About these data: all values are estimated by a machine-learned model of the named method and are neither calculated nor measured. Some random noise has been added.

Entry for the W monovacancy in the first coordination shell of barium at a site normally held by W in 1L WS2: ML-predicted hybrid DFT (HSE06) association energy (energy released on pairing, with all species neutral) = 1.9 eV.
For a system consisting of W at the In position paired with an In-site vacancy (WIn–VIn) in monoclinic IGZO (P2/m, an ordered alloy), the ML-predicted hybrid DFT (HSE06) association energy (positive means attraction) for neutral defects is 3.3 eV.
Within ML-predicted hybrid DFT (HSE06), the pair binding strength (energy by which the neutral pair lies below its separate neutral constituents) for a single scandium atom replacing Mo as a nearest neighbour of an added carbon atom on top of the layer in 1L MoSe2 comes to 1.5 eV.
As for the Co–vacancy complex (Co_i–V_O) in hexagonal La2O3 (#164), the E_bind (energy released on pairing) for neutral defects with ML-predicted hybrid DFT (HSE06) comes out at 1.4 eV.
